Machine-learning estimates for real and hypothetical materials.

formula, space group, case, functional, remark, ionization potential (IP) [eV]
RuIrTaSe6 (010), #31, from the bulk band edges, ML-DFT-HSE06, -, 5.6
Tl2Ge2O7 (100), #227, from the bulk band edges, ML-DFT-r2SCAN, -, 7.2
WPbO5 (110), #15, from the bulk band edges, ML-DFT-r2SCAN, -, 8.6
DyOSe (010), #14, from the bulk band edges, ML-r2SCAN+rVV10, 4f levels left out, 4.7